Estimates for ideal, clean interfaces

When R-3m SmSI(0001) on P-3m1 BaMg2P2(0001) is calculated with ML-r²SCAN+rVV10, the W_sep is 0.42 J/m^2.

When CuZn(110) on MgB2(10−11) (aluminium diboride structure) is calculated with ML-r²SCAN+rVV10 (remark: this method has passed no lab check, and failed one on pairs that react), the W_sep is 2.42 J/m^2.